| crystal | symmetry | theory | electron effective mass [electron masses] |
|---|---|---|---|
| K2H2As2O6·2H2O | P21/c | ML-r²SCAN | 1.07 |
| C8H7BaNO5 | P-1 | ML-r²SCAN+rVV10 | 7.2 |
| Rb3WO3F3 | R3 | ML-r²SCAN | 2.55 |
| Ra3H2Nb4O14 | C2/c | ML-r²SCAN | 3.9 |
| Mg3GaSb3 | Pnma | ML-r²SCAN | 0.245 |
| C10H7FCl2O2 | P21 | ML-r²SCAN+rVV10 | 6.6 |
| Na7Nb2O9 | P1 | ML-r²SCAN | 18.5 |
| Ca5CdWO6F6 | P1 | ML-r²SCAN | 4.2 |
| Be(NO3)F | R32 | ML-r²SCAN+rVV10 | 6.4 |
| SrThP2O8 | P1 | ML-r²SCAN | 31 |
| KYHBrCl6 | R3m | ML-r²SCAN+rVV10 | 2.69 |
| Lu4GeB9O20 | P21/c | ML-r²SCAN | 7.1 |
| AgTeRhO4 | Pnn2 | ML-r²SCAN | 1.00 |
| K2Mn5Zn4Cl20 | C2/m | ML-r²SCAN+U+rVV10 | 0.55 |
| C4H4Cl6Ga2N2 | P21/c | ML-r²SCAN+rVV10 | 21.3 |
| Ca8(HTe)(OH)15 | Cm | ML-r²SCAN+rVV10 | 0.68 |